Estimated by a model fitted to DFT

* zinc-blende CdTe, In atom occupying a Cd site next to a Fe atom at an interstitial site: ML-predicted HSE06 binding energy evaluated at the conduction band's bottom 0.09 eV
* baddeleyite-type HfO2, N_i interstitial beside a vacancy on the O site: surrogate HSE06 binding energy (attraction positive) for v_O(+2) + N_i(+3) → v_O–N_i(+5) -0.52 eV
* 4H-SiC, manganese on the carbon site beside boron in place of one carbon atom: ML-HSE06 fixed-charge binding energy (q = 0) 0.84 eV
* β-Ga2O3, Sc on the Ga sublattice adjacent to substitutional Y on the Ga site: surrogate HSE06 E_B (neutral) 0.05 eV
* diamond cubic Si (Fd-3m), nearest-neighbor pair of a Be interstitial and substitutional Bi on the Si sublattice: estimated HSE06 association energy for Bi_Si(+1) + Be_i(0) → Bi_Si–Be_i(+1) 0.5 eV
* zinc-blende AlAs (F-43m), C-on-As substitution with In at a site normally held by Al as its nearest neighbour: ML-estimated HSE06 binding energy (positive if they attract) (between neutral defects) 0.12 eV
* wurtzite AlN (P63mc), nearest-neighbor pair of zirconium replacing an aluminum atom and phosphorus substituting for nitrogen: ML-predicted HSE06 binding energy (positive if they attract) (P_N(0) + Zr_Al(+1) → P_N–Zr_Al(+1)) 0.02 eV
* ZB GaAs, complex of In on the Ga sublattice and the Al-on-Ga substitution at nearest-neighbour separation: surrogate HSE06 equilibrium binding energy at the valence band's top -0.01 eV
* rutile SnO2 (P42/mnm), 1NN complex of Mg on the Sn sublattice with B substituting for Sn: surrogate HSE06 binding energy at E_F = the conduction band's bottom -0.44 eV
* alpha-quartz GeO2, complex of F replacing an O atom and Ti substituting for Ge: ML-HSE06 pair binding energy for a Fermi level at the host's own trapped hole's level 0.2 eV
* rhombohedral LaAlO3, 1NN complex of Mg occupying one La site with Na occupying one Al site: ML-predicted HSE06 defect-pair binding energy for Mg_La(-1) + Na_Al(0) → Mg_La–Na_Al(-1) 1.1 eV
* bulk 2H-WSe2, complex of interstitial Mn and an extra, interstitial O atom: estimated HSE06 energy gain upon Mn_i(+1) + O_i(-2) → Mn_i–O_i(-1) 1.27 eV
* θ-Al2O3, Mo on the Al site next to Zn in place of one Al atom: estimated HSE06 neutral-state association energy 3.39 eV
* bulk hexagonal BN, C on N's site next to interstitial Ni: ML-HSE06 neutral complex dissociation energy 2.43 eV
* hafnon, HfSiO4, interstitial Cu next to Te on the O sublattice: ML-estimated HSE06 complex binding energy with E_F at the valence band's top -2.42 eV
* zinc-blende GaP (F-43m), nearest-neighbour pair of Be at a site normally held by Ga and Cu occupying one Ga site: ML-predicted HSE06 binding energy at E_F = the conduction band's bottom -0.67 eV
* HfZrO4 (Pc), P at a site normally held by Hf in the first coordination shell of substitutional Ti on the Hf site, an ordered alloy: ML-estimated HSE06 fixed-charge binding energy for P_Hf(-1) + Ti_Hf(-1) → P_Hf–Ti_Hf(-2) 0.15 eV
* rutile TiO2 (P42/mnm), P atom occupying an O site next to Sc at a Ti site: ML-estimated HSE06 binding energy with pair and constituents neutral 2.05 eV
* monoclinic ZrO2 (P21/c), extra, interstitial chlorine atom beside germanium on the zirconium site: ML-HSE06 complex binding energy, Ge_Zr(0) + Cl_i(-1) → Ge_Zr–Cl_i(-1) 0.81 eV
* tetragonal SrTiO3, C_O-Ga_Ti pair: ML-predicted HSE06 charge-conserving binding energy for C_O(-2) + Ga_Ti(-1) → C_O–Ga_Ti(-3) 0.02 eV
* tungstenite (WS2) (P63/mmc), Te on the S sublattice paired with a single S vacancy at nearest-neighbour distance: surrogate HSE06 binding energy (attraction positive) for Te_S(0) + v_S(0) → Te_S–v_S(0) 0.23 eV
* quartz (SiO2) (P3221), Hf substituting for Si next to Nb at a Si site: ML-HSE06 binding energy (positive if they attract) (between neutral defects) 0.23 eV
* periclase (MgO), N interstitial immediately neighbouring the In-on-Mg substitution: ML-predicted HSE06 binding energy, neutral complex from neutral partners 3.54 eV
* zinc-blende InP (F-43m), complex of arsenic replacing an indium atom and sulfur substituting for phosphorus: ML-estimated HSE06 binding energy (positive if they attract) (between neutral defects) 0.71 eV
* wurtzite GaN, Be interstitial with Ti substituting for Ga as its nearest neighbour: surrogate HSE06 binding energy (attraction positive) for Ti_Ga(0) + Be_i(+2) + e⁻ → Ti_Ga–Be_i(+1) 0.68 eV
* C (Fd-3m), F on C's site next to P on C's site: ML-estimated HSE06 binding energy for all-neutral constituents 4.84 eV
* In0.5Ga0.5As, with In and Ga in alternate (001) planes (the real alloy is mostly random), Ti on In's site next to W on Ga's site: surrogate HSE06 complex binding energy with E_F at the conduction band's bottom -0.22 eV
* β-trisilicon tetranitride, defect pair of carbon at an interstitial site and vanadium at an interstitial site: ML-estimated HSE complex binding energy for neutral pair from neutral constituents (> 0 is attractive) 3.46 eV
* wurtzite ZnO, nearest-neighbor pair of an extra, interstitial Zn atom and a Li interstitial: ML-predicted HSE06 binding energy (positive if they attract) (between neutral defects) -0.32 eV
* cubic Y2O3 (Ia-3), Hf at a site normally held by Y next to Fe at an interstitial site: estimated HSE06 neutral binding energy 0.39 eV
* zircon-type ZrSiO4, nearest-neighbour configuration of Mn at a site normally held by Si and the Hf_Zr substitutional defect: ML-HSE06 neutral binding energy 0.17 eV
* 2H-MoS2 (P63/mmc), complex of interstitial Cr and one Re atom in place of a host Mo atom at nearest-neighbour separation: ML-estimated HSE06 fixed-charge binding energy for Re_Mo(+1) + Cr_i(+1) → Re_Mo–Cr_i(+2) -0.11 eV